Estimates for ideal, clean interfaces

formula, theory, remark, work of separation [J/m²]
Li(110)/WSi2(101) (molybdenum disilicide type), estimated r2SCAN+rVV10, "this method has passed no lab check, and failed one on pairs that react", 2.28
Ba3SnO(100) [Pm-3m]/Rh2O3(100) [Pbcn] junction, estimated r2SCAN+rVV10, this method failed a lab check: work of separation, 2.91
W2C(010) [Pbcn]/HfO2(100) [P42/nmc] junction, estimated r2SCAN+rVV10, this method failed a lab check: work of separation, 2.53
WN(0001) [P-6m2]/K3Sb(10-11) [P63/mmc] junction, estimated r2SCAN+rVV10, this method failed a lab check: work of separation, 1.55
In(001) [I4/mmm]/GaN(111)A [F-43m] junction, estimated r2SCAN+rVV10, this method failed a lab check: work of separation, 2.18
K2Pt(111) [Fm-3m]/Sr3Ti2O7(001) [I4/mmm] junction, estimated r2SCAN+rVV10, -, 0.43
Pm-3m ScPd3(100) on I-42d ZnSiAs2(100), estimated r2SCAN+rVV10, this method failed a lab check: work of separation, 2.15
YSi2(101) [I41/amd]/TiRe(111) [Pm-3m] junction, estimated r2SCAN+rVV10, -, 4.96